# Learned estimates of DFT results for real and hypothetical materials (not first-principles results)

Compound, Space group, Method, Modulus of rigidity (G) [GPa]
PtBr2, P21/c, ML-r2SCAN+rVV10, 8.6
MoPd2Ge3, Pmc21, ML-r2SCAN, 69
Ca7Ni12MnO32, Cm, ML-r2SCAN+U, 55
BiSb3GaTe3, C2/m, ML-r2SCAN+rVV10, 13.4
C12H10FeN8, P-1, ML-r2SCAN+rVV10, 7.5
CaLa8In4C4Br3, Cmc21, ML-r2SCAN, 25.6
Ca5Zr3Ti2O15, I4/mmm, ML-r2SCAN+rVV10, 94
Tb7Zn14Ga14SbRh4, P1, ML-PBEsol, 47.2
Li4ReO5, I4/m, ML-PBEsol, 70
TiMoRuIr, C2/m, ML-r2SCAN, 112
Sr2CaMg3Sn4, P-4m2, ML-r2SCAN, 22.4
Cd11Ru4O24, I41/a, ML-r2SCAN, 41.1